Neural-network predictions for materials that may not exist

compound & symmetry & method & remark & result \\
\hline
AgNbRb2S4 & P-1 & ML-r2SCAN+rVV10 & - & mean electron effective mass 3.5 m_e \\
a-Te0.71Si0.29O1.33N0.44 & - & ML-r²SCAN & a learned potential made the glass & static dielectric constant 16.0 \\